Machine-learning estimates, not calculations

| compound | theory | remark | interface separation energy [J/m2] |
|---|---|---|---|
| lutetium stannate (110) on thorium disulfide (001) | ML-r²SCAN+rVV10 | - | 1.07 |
| Pm-3m NiAl(110) on R3m Sb2TeSe2(0001) | ML-r²SCAN+rVV10 | this method failed a lab check: work of separation | 0.71 |
| iron monostannide (20-21) on manganese telluride (10-10) | ML-r²SCAN+rVV10 | this method failed a lab check: work of separation | 0.94 |
| I4/mmm OsAl2(001) on F-43m Li2AgSb(100) | ML-r²SCAN+rVV10 | - | 1.83 |
| Ga4GeO8(20-1) on molybdenum diselenide (0001) | ML-r²SCAN+rVV10 | - | 0.32 |
| TaNi2(001) on Ta5B6(010) | ML-r²SCAN+rVV10 | - | 6.7 |
| Fm-3m PbSe(111) on F-43m AlSb(111)B | ML-r²SCAN+rVV10 | - | 1.03 |
| P21/m NbSe3(10-1) on I-42d AgAlSe2(101) | ML-r²SCAN+rVV10 | this method failed a lab check: work of separation | 0.32 |
| Cmc21 WP2(021) on Pnnm Zr2Se(010) | ML-r²SCAN+rVV10 | - | 2.76 |
| vanadium aluminum carbide (0001) on palladium monogermanide (011) | ML-r²SCAN+rVV10 | - | 3.39 |
| Mo3Ge(111) on Ag3Sn(100) | ML-r²SCAN+rVV10 | - | 2.83 |
| LiPd(10-11) on beryllium silicon nitride (010) | ML-r²SCAN+rVV10 | this method failed a lab check: work of separation | 1.98 |
| Ag3Sn(100) on BaMg2P2(0001) | ML-r²SCAN+rVV10 | this method failed a lab check: work of separation | 0.97 |
| P21/m TaSe3(001) on I41md TaP(101) | ML-r²SCAN+rVV10 | - | 1.16 |
| Cmcm ZrGe2(010) on I4/mmm TiGa3(101) | ML-r²SCAN+rVV10 | - | 2.7 |
| tungsten carbide (10-11) on zirconium(10-10) | ML-r²SCAN+rVV10 | - | 4.65 |